Estimates, from a fitted model

For each compound: ML-estimated high-frequency dielectric constant; ML-estimated bulk modulus [GPa]; ML-estimated band gap [electron volts]
MnCrPO6, 4.42 100 1.8
Ir0.5Co0.5O2, 11.4 210 0.68
NdRuO3 [Pnma], 7.2 180 0.37
HoInO3, 3.76 170 3.7
K3PdI3Cl2, 3.44 13 1.5
Ga0.0384Al0.6016In0.13B0.23N, 4.42 200 4.4
Sm2BaO4, 4.14 110 4.7
Gd2CaO4, 4.16 110 5.3